Estimates from a network trained on simulations for materials that may not exist (not calculations):

When In0.4375Ga0.5625As/Al0.0625Ga0.9375As on GaAs(001) is calculated with ML-HSE06 + SOC (remark: this method failed a lab check), the valence band offset (In₀.₄₃₇₅Ga₀.₅₆₂₅As relative to Al₀.₀₆₂₅Ga₀.₉₃₇₅As) is 0.20 eV.
We ran ML-HSE06 + SOC on the junction between In₀.₃₁₂₅Ga₀.₆₈₇₅As₀.₁₂₅Sb₀.₈₇₅ and InAlSb (In fraction 0.0625) (substrate: In₀.₈₇₅Al₀.₁₂₅As(001)) (remark: this method failed a lab check) and found that its valence band offset (In₀.₃₁₂₅Ga₀.₆₈₇₅As₀.₁₂₅Sb₀.₈₇₅ relative to In₀.₀₆₂₅Al₀.₉₃₇₅Sb) is 0.40 eV.
When the junction between GaAsP (P fraction 0.125) and InGaP (In fraction 0.125) (substrate: GaAs(110)) is calculated with ML-HSE06 + SOC (remark: this method failed a lab check), the valence band offset (GaAs₀.₈₇₅P₀.₁₂₅ relative to In₀.₁₂₅Ga₀.₈₇₅P) is 0.32 eV.
When the junction between In₀.₁₂₅Al₀.₅Ga₀.₃₇₅As and GaAsP (P fraction 0.1875) (substrate: GaAs(001)) is calculated with ML-HSE06 + SOC (remark: this method failed a lab check), the valence band offset (In₀.₁₂₅Al₀.₅Ga₀.₃₇₅As relative to GaAs₀.₈₁₂₅P₀.₁₈₇₅) is -0.17 eV.
We ran ML-HSE06 + SOC on the junction between InAlP (In fraction 0.0625) and Al₀.₆₈₇₅Ga₀.₃₁₂₅As₀.₅₆₂₅P₀.₄₃₇₅ (substrate: GaP(001)) (remark: this method failed a lab check) and found that its valence band offset (In₀.₀₆₂₅Al₀.₉₃₇₅P relative to Al₀.₆₈₇₅Ga₀.₃₁₂₅As₀.₅₆₂₅P₀.₄₃₇₅) is -0.55 eV.
We ran ML-HSE06 + SOC on the junction between InAlSb (In fraction 0.1875) and AlAs (substrate: GaSb(001)) (remark: this method failed a lab check) and found that its valence band offset (In₀.₁₈₇₅Al₀.₈₁₂₅Sb relative to AlAs) is 0.56 eV.
We ran ML-HSE06 + SOC on the junction between ZnMgS (Zn fraction 0.3125) and Hg₀.₂₅Zn₀.₅Cd₀.₂₅S (substrate: GaAs(001)) (remark: this method failed a lab check) and found that its valence band offset (Zn₀.₃₁₂₅Mg₀.₆₈₇₅S relative to Hg₀.₂₅Zn₀.₅Cd₀.₂₅S) is -0.75 eV.
When the junction between HgMgSe (Hg fraction 0.4375) and AlAsSb (Sb fraction 0.5) (substrate: InP(001)) is calculated with ML-HSE06 + SOC (remark: this method failed a lab check), the valence band offset (Hg₀.₄₃₇₅Mg₀.₅₆₂₅Se relative to AlAs₀.₅Sb₀.₅) is -0.96 eV.
When the junction between SiGe (Ge fraction 0.65625) and ZnMgSe (Zn fraction 0.9375) (substrate: Zn₀.₈₇₅Cd₀.₁₂₅Se(001)) is calculated with ML-HSE06 + SOC (remark: this method failed a lab check), the valence band offset (Si₀.₃₄₃₇₅Ge₀.₆₅₆₂₅ relative to Zn₀.₉₃₇₅Mg₀.₀₆₂₅Se) is 1.33 eV.
We ran ML-HSE06 + SOC on the junction between InGaN (In fraction 0.0625) and GaN (substrate: Al₀.₅Ga₀.₅N(0001)) (remark: this method failed a lab check) and found that its valence band offset (In₀.₀₆₂₅Ga₀.₉₃₇₅N relative to GaN) is 0.09 eV.
We ran ML-HSE06 + SOC on the junction between AlSb and In₀.₈₁₂₅Al₀.₁₈₇₅As₀.₆₈₇₅Sb₀.₃₁₂₅ (substrate: InAs₀.₆₂₅P₀.₃₇₅(001)) (remark: this method failed a lab check) and found that its valence band offset (AlSb relative to In₀.₈₁₂₅Al₀.₁₈₇₅As₀.₆₈₇₅Sb₀.₃₁₂₅) is 0.01 eV.
We ran ML-HSE06 + SOC on the junction between GaSb and Zn₀.₁₂₅Mg₀.₈₇₅S₀.₀₆₂₅Se₀.₉₃₇₅ (substrate: In₀.₃₇₅Al₀.₆₂₅As(001)) (remark: this method failed a lab check) and found that its valence band offset (GaSb relative to Zn₀.₁₂₅Mg₀.₈₇₅S₀.₀₆₂₅Se₀.₉₃₇₅) is 2.54 eV.
When the junction between InAsP (P fraction 0.4375) and InAlP (In fraction 0.75) (substrate: InAs₀.₆₂₅P₀.₃₇₅(001)) is calculated with ML-HSE06 + SOC (remark: this method failed a lab check), the valence band offset (InAs₀.₅₆₂₅P₀.₄₃₇₅ relative to In₀.₇₅Al₀.₂₅P) is 0.19 eV.
When the junction between ZnCdSe (Zn fraction 0.5) and In₀.₈₁₂₅Al₀.₁₈₇₅As₀.₉₃₇₅P₀.₀₆₂₅ (substrate: Si₀.₅Ge₀.₅(110)) is calculated with ML-HSE06 + SOC (remark: this method failed a lab check), the valence band offset (Zn₀.₅Cd₀.₅Se relative to In₀.₈₁₂₅Al₀.₁₈₇₅As₀.₉₃₇₅P₀.₀₆₂₅) is -0.92 eV.
When AlAs/Al0.5625Ga0.4375As on In0.125Al0.875Sb(001) is calculated with ML-HSE06 + SOC (remark: this method failed a lab check), the valence band offset (AlAs relative to Al₀.₅₆₂₅Ga₀.₄₃₇₅As) is -0.22 eV.
When the junction between GaAsSb (Sb fraction 0.75) and AlAsSb (Sb fraction 0.875) (substrate: ZnTe(001)) is calculated with ML-HSE06 + SOC (remark: this method failed a lab check), the valence band offset (GaAs₀.₂₅Sb₀.₇₅ relative to AlAs₀.₁₂₅Sb₀.₈₇₅) is 0.42 eV.
We ran ML-HSE06 + SOC on the junction between SiGe (Ge fraction 0.125) and SiGe (Ge fraction 0.75) (substrate: Si(001)) (remark: this method failed a lab check) and found that its valence band offset (Si₀.₈₇₅Ge₀.₁₂₅ relative to Si₀.₂₅Ge₀.₇₅) is -0.66 eV.
When the junction between In₀.₃₇₅Al₀.₆₂₅As₀.₃₇₅Sb₀.₆₂₅ and ZnSeTe (Te fraction 0.5625) (substrate: AlP₀.₃₁₂₅Sb₀.₆₈₇₅(001)) is calculated with ML-HSE06 + SOC (remark: this method failed a lab check), the valence band offset (In₀.₃₇₅Al₀.₆₂₅As₀.₃₇₅Sb₀.₆₂₅ relative to ZnSe₀.₄₃₇₅Te₀.₅₆₂₅) is 0.71 eV.
We ran ML-HSE06 + SOC on the junction between InAlAs (In fraction 0.5625) and In₀.₄₃₇₅Al₀.₅₆₂₅As₀.₇₅P₀.₂₅ (substrate: InP(001)) (remark: this method failed a lab check) and found that its valence band offset (In₀.₅₆₂₅Al₀.₄₃₇₅As relative to In₀.₄₃₇₅Al₀.₅₆₂₅As₀.₇₅P₀.₂₅) is 0.11 eV.
We ran ML-HSE06 + SOC on the junction between In₀.₀₆₂₅Al₀.₄₃₇₅Ga₀.₅As and In₀.₁₂₅Al₀.₆₈₇₅Ga₀.₁₈₇₅As₀.₈₇₅P₀.₁₂₅ (substrate: GaAs(001)) (remark: this method failed a lab check) and found that its valence band offset (In₀.₀₆₂₅Al₀.₄₃₇₅Ga₀.₅As relative to In₀.₁₂₅Al₀.₆₈₇₅Ga₀.₁₈₇₅As₀.₈₇₅P₀.₁₂₅) is 0.19 eV.
We ran ML-HSE06 + SOC on the junction between CdSeTe (Te fraction 0.6875) and GaAsSb (Sb fraction 0.25) (substrate: GaSb(110)) (remark: this method failed a lab check) and found that its valence band offset (CdSe₀.₃₁₂₅Te₀.₆₈₇₅ relative to GaAs₀.₇₅Sb₀.₂₅) is -0.46 eV.
We ran ML-HSE06 + SOC on the junction between InGaAs (In fraction 0.6875) and In₀.₃₇₅Ga₀.₆₂₅As₀.₆₂₅P₀.₃₇₅ (substrate: InP(001)) (remark: this method failed a lab check) and found that its valence band offset (In₀.₆₈₇₅Ga₀.₃₁₂₅As relative to In₀.₃₇₅Ga₀.₆₂₅As₀.₆₂₅P₀.₃₇₅) is 0.08 eV.
We ran ML-HSE06 + SOC on the junction between AlGaAs (Al fraction 0.3125) and AlAsP (P fraction 0.75) (substrate: GaAs(001)) (remark: this method failed a lab check) and found that its valence band offset (Al₀.₃₁₂₅Ga₀.₆₈₇₅As relative to AlAs₀.₂₅P₀.₇₅) is 0.65 eV.
We ran ML-HSE06 + SOC on the junction between SiGe (Ge fraction 0.875) and In₀.₇₅Ga₀.₂₅P₀.₇₅Sb₀.₂₅ (substrate: InP(001)) (remark: this method failed a lab check) and found that its valence band offset (Si₀.₁₂₅Ge₀.₈₇₅ relative to In₀.₇₅Ga₀.₂₅P₀.₇₅Sb₀.₂₅) is 0.50 eV.